Neural-network predictions for possibly hypothetical materials (not calculations):

the HfSr$_{4}$O$_{6}$ (11$\bar{2}$0) surface (R$\bar{3}$c, No. 167) was studied in ML-r2SCAN, where its ionization potential (IP) equals 4.07 eV.

The (11-20) surface of InVF3 (P63cm) was studied in ML-r2SCAN+rVV10, where its ionization potential (IP) equals 3.87 eV.